Machine-learning estimates for possibly hypothetical materials (not calculations):

When amorphous zirconium titanium oxynitride (Zr0.76Ti0.24O0.687N0.875) is calculated with ML-r2SCAN with HSE06's shift (remark: a learned potential made the glass; this method failed a lab check), the estimated optical gap E_opt from Tauc extrapolation is 2.87 eV.
When Cu2Hg2CdBe3Al2Se10(100) surface in C2, no. 5 is calculated with ML-r2SCAN+rVV10, the ionization potential is 5.40 eV.
When SrPo2O2(BO3)2 in R-3m, no. 166 is calculated with ML-PBE0 (remark: without LO-TO splitting), the highest optical phonon frequency at Γ is 1284 1/cm.
We ran ML-r2SCAN with HSE06's shift on amorphous Si34Ti27Al19Co20 oxide (remark: a learned potential made the glass; this method failed a lab check) and found that its estimated optical gap E_opt from Tauc extrapolation is 4.38 eV.
We ran ML-r2SCAN on Yb4AlC2(10-10) surface in P6_3/mmc, no. 194 and found that its work function Φ is 2.84 eV.
When cubic TbHg (100) deposited on rhombohedral CsICl2 (11-20) is calculated with ML-r2SCAN+rVV10 with HSE06 band edges (remark: this method failed a lab check; 4f levels left out), the n-type SBH is 1.07 eV.
We ran an ML model of the study of adsorption in HSE06+D4 (starting from r2SCAN's structures) on Pd2AgZn(105) surface in P4/mmm, no. 123 and found that its E_ads(H) from HSE06+D4 is -0.50 eV.
When amorphous Ge–Si–Te (8 at.% Ge, 25 at.% Si and 67 at.% Te) is calculated with ML-r2SCAN+D3 (remark: a learned potential made the glass), the estimated band gap excluding tail states is 1.22 eV.
When NbSi4N7(210) surface in F-43m, no. 216 is calculated with ML-r2SCAN+rVV10, the ionization potential is 5.63 eV.
We ran ML-r2SCAN with HSE06 band edges on F on O's site in Tb(IO3)3 in P21/c (remark: further charges may be stable; 4f levels left out) and found that its trap level Et − Ev (1+/0) is 2.53 eV.
We ran ML-HSE06 with spin-orbit coupling where it matters, averaged at 300 K on erniggliite (Tl2SnAs2S6) and found that its avg. mh* at the HSE06 level is 1.21 m₀.
We ran ML-r2SCAN, quasi-harmonic to first order on Sr2GeO4 in Pnma, no. 62 and found that its r²SCAN orientation-averaged coefficient of linear thermal expansion at 300 K is 8.4 ppm/K.
We ran ML-r2SCAN+rVV10 with HSE06 band edges on the interface between AgMg (110) and baddeleyite-type ZrO2 (−111) and found that its n-type SBH is 0.99 eV.
When the PdTe2/single-layer Sb2Te3 contact is calculated with ML-r2SCAN+rVV10, the ideal work of separation (unrelaxed) is 0.32 J m⁻².
When monolayer InSe on IrTe2 is calculated with ML-r2SCAN+rVV10, the ideal work of separation (unrelaxed) is 0.28 J m⁻².
We ran ML-r2SCAN on Sm2GeSb(01-15) surface in R-3m, no. 166 and found that its surface energy γ is 0.74 J m⁻².